# Estimates from a network trained on simulations

[ML-r2SCAN+U] Zn2FeSbO6 in R3, at 300 K: phonon thermal conductivity of the isotopically pure crystal = 5.6 W/mK
[ML-HSE06 + SOC] InGaAs (62.5% In)–CdMgS (31.25% Cd) heterointerface, coherently strained to (110)-oriented In0.1875Al0.1875Ga0.625As (remark: this method failed a lab check): band offset VBM(In0.625Ga0.375As) − VBM(Cd0.3125Mg0.6875S) = 2.25 eV
[ML-r2SCAN+rVV10 with HSE06 band edges] Ti3AlC (110)/InI (010) contact (remark: this method failed a lab check): φBn = 0.47 eV
[ML-HSE06] gadolinium tungstate in Pbcn, Gd self-interstitial (remark: further charges may be stable): (0/−) charge transition level above the VBM = 5.77 eV
[ML-r2SCAN+rVV10] monolayer BiOI on Pd(110): rigid work of separation = 1.08 J/m^2
[ML-r2SCAN+rVV10] Ir(111) on TaN-ended Ta2N(−12−11) (ε-Fe2N structure) (remark: this method failed a lab check): interface separation energy = 5.29 J/m^2
[ML-r2SCAN] BaPb2IF5 in P4/nmm: effective hole mass = 1.19 m₀
[ML-r2SCAN] Ca5Zn2In8Pd3 in Immm: incompressibility = 58 GPa
[ML-r2SCAN] Zr2CoGe in P21/m: incompressibility = 126 GPa
[ML-r2SCAN] titanium in P63/mmc, isolated Ge solute atom: heat of solution ΔH_sol from the pure element = -1.35 eV
[ML-r2SCAN+rVV10 with HSE06 band edges] Zn2TeSe in I-42d, Sb on Se's site (remark: further charges may be stable): (0/−) charge transition level above the VBM = 0.61 eV
[ML-r2SCAN with HSE06 band edges] LuB2 on GaAs(001) (remark: this method failed a lab check): φBn = 0.36 eV
[ML-r2SCAN+U] RbNbW3NO17 in R3: formation energy per atom = -1.80 eV/atom
[ML-r2SCAN] amorphous (In2O3)0.43(La2O3)0.4(Al2O3)0.11(Na2O)0.06 (remark: a learned potential made the glass): total dielectric constant (electronic + ionic) = 18.8
[ML-r2SCAN+U] SrCa2Ti6Cu3O18 in P-1, at 300 K: phonon thermal conductivity of the isotopically pure crystal = 3.19 W/mK
[ML-r2SCAN+rVV10] Al2Ge4O11 in P-1, at 300 K: phonon thermal conductivity of the isotopically pure crystal = 6.5 W/mK